Estimated by a model fitted to DFT

* Ru(10-10) on a RuGa2(111) substrate: surrogate r2SCAN+rVV10 (remark: this method failed a lab check: work of separation) work of separation 3.88 J/m²
* Pm-3m NiAl(110) on P4/nmm BaHfN2(001): surrogate r2SCAN+rVV10 (remark: this method failed a lab check: work of separation) work of separation 1.13 J/m²
* fcc Co(111) on a Pb(110) substrate: surrogate r2SCAN+rVV10 work of separation 2.01 J/m²
* BiInO3(010) on a SrN6(011) substrate: surrogate r2SCAN+rVV10 work of separation 1.03 J/m²
* Ag(001) deposited on Ti2N(111): surrogate r2SCAN+rVV10 (remark: this method has passed no lab check, and failed one on pairs that react) work of separation 2.27 J/m²
* Ti9Se2(010) on a MnO(100) substrate: surrogate r2SCAN+rVV10 (remark: this method failed a lab check: work of separation) work of separation 1.6 J/m²
* Nb(110) deposited on Ca-terminated CaTiO3(010): surrogate r2SCAN+rVV10 (remark: this method failed a lab check: a work of adhesion's change between two substrates) work of separation 1.41 J/m²
* Pm-3m RuAl(111) on Fm-3m SrF2(111): surrogate r2SCAN+rVV10 (remark: this method failed a lab check: work of separation) work of separation 1.07 J/m²